Estimated by a model fitted to DFT

Compound & Symmetry & Case & Theory & Result \\
\hline
4H-SiC & - & Ti on Si's site next to Ti on Si's site & ML-HSE06 & complex binding energy with E_F at the valence band's top 0.11 eV \\
bixbyite In2O3 & - & Be_In-Mg_In complex & surrogate HSE06 & binding energy when E_F lies at mid-gap 0.24 eV \\
beta-Ga2O3 & C2/m & nearest-neighbor pair of a Li_i interstitial and silicon on the gallium site & ML-estimated HSE06 & binding energy for Si_Ga(+1) + Li_i(+1) → Si_Ga–Li_i(+2) -0.36 eV \\
monoclinic ZrO2 & P21/c & Mg_Zr-V_Zr complex & ML-predicted HSE06 & binding energy (attraction positive) for Mg_Zr(-2) + v_Zr(0) → Mg_Zr–v_Zr(-2) 0.6 eV \\
monoclinic HfO2 & - & Br on O's site next to La on Hf's site & ML-predicted HSE06 & binding energy for Br_O(-1) + La_Hf(-1) → Br_O–La_Hf(-2) 0.45 eV \\
zinc-blende GaAs & - & chlorine replacing an arsenic atom next to tellurium on the arsenic site & ML-estimated HSE06 & neutral binding energy 0.3 eV \\
diamond & - & single Co interstitial adjacent to substitutional In on the C site & estimated HSE06 & binding energy (positive if they attract) (In_C(0) + Co_i(+1) → In_C–Co_i(+1)) 1.01 eV \\
In0.5Ga0.5As, with In and Ga in alternate (001) planes (the real alloy is mostly random) & - & Al on Ga's site next to Al on In's site & ML-HSE06 & binding energy for all-neutral constituents -0.02 eV \\
BN & F-43m & Ca substituting for B in the first coordination shell of the Be_B substitutional defect & estimated HSE06 & energy gain upon Be_B(-1) + Ca_B(0) → Be_B–Ca_B(-1) 0.34 eV \\
Hf0.5Zr0.5O2 in hafnia's polar orthorhombic form, with Hf and Zr in alternate (001) planes & - & nearest-neighbour configuration of the Ta_Hf substitutional defect and the B-on-Zr substitution & ML-predicted HSE06 & complex binding energy, B_Zr(+1) + Ta_Hf(+1) → B_Zr–Ta_Hf(+2) 0.24 eV \\
silicon & - & Sb substituting for Si next to interstitial K & ML-HSE06 & energy lowering upon pairing, Sb_Si(+1) + K_i(+1) + 2 e⁻ → Sb_Si–K_i(0) -0.12 eV \\
wurtzite ZnO & P63mc & P occupying one O site directly beside an interstitial Zn atom & ML-predicted HSE06 & energy released by the reaction P_O(+1) + Zn_i(+2) → P_O–Zn_i(+3) -0.18 eV \\